ML estimates for materials that may not exist:

Calculations on the (100) tetragonal Al$_{2}$SrLi$_{2}$O$_{2}$N$_{2}$ surface in P4$_{2}$/m with ML-r2SCAN yield an ionization energy of 2.5 eV.
With ML-r2SCAN, we obtain for the (001) tetragonal CaGeP$_{2}$ surface in P4$_{1}$2$_{1}$2 an ionization energy of 5.0 eV.
Calculations on the (010) monoclinic ordered RbNa$_{0.5}$Li$_{0.5}$Si$_{2}$O$_{5}$ surface in P2$_{1}$/c with ML-r2SCAN+rVV10 yield an ionization energy of 5.3 eV.
Calculations on the (100) surface of Ge2ON2 in Imm2 with ML-r2SCAN yield an ionization energy of 7.2 eV.